Surrogate-model predictions for known or invented materials.

formula & symmetry & method & estimated band gap E$_{g}$ [eV] \\
\hline
SrPb$_{2}$(PO$_{4}$)$_{2}$ & R-3m & ML-HSE06 & 5.24 \\
Li$_{2}$CoF$_{5}$ & C2/c & ML-HSE06 & 4.23 \\